# Estimates from a network trained on simulations for materials that may not exist (not calculations)

Crystal	Symmetry	Functional	Equivalent Debye temperature for the first phonon frequency moment [K]
Fe₂ZrGe₄O₁₂	P4/nbm, #125	ML-r2SCAN+U	757
Ba₃Cr₂SbO₉	Ama2, #40	ML-r2SCAN+U	607
RbAsS₂	P2₁/c, #14	ML-r2SCAN	307
Fe(SO4)F	C2/c	ML-r2SCAN+U	905
Co4CuO5	P3m1	ML-r2SCAN+U	611
Sc7Ir2S2	Imm2	ML-r2SCAN	353
CaSrSi₂O₆	P3m1, #156	ML-r2SCAN	854
CaCo₂(NbO₄)₂	P2₁/c, #14	ML-r2SCAN+U	671
TaIr₃B₄	P6₃/m, #176	ML-r2SCAN	639
Sc2Ga2Mg	P4/mbm	ML-r2SCAN	337
Y₆CS₂	C2/m, #12	ML-r2SCAN+rVV10	360
LiLaTiO4	P4/nmm	ML-r2SCAN	673